Estimated by a model fitted to DFT

Ti(0001) [P63/mmc] on CaS(100) [Fm-3m] by ML-r2SCAN+rVV10 (remark: this method failed a lab check: work of separation) → work per unit area to separate the interface into two free surfaces 1.28 J m⁻²
ZrMo2(100) [Fd-3m] on VIr3(100) [Pm-3m] by ML-r2SCAN+rVV10 → work per unit area to separate the interface into two free surfaces 5.92 J m⁻²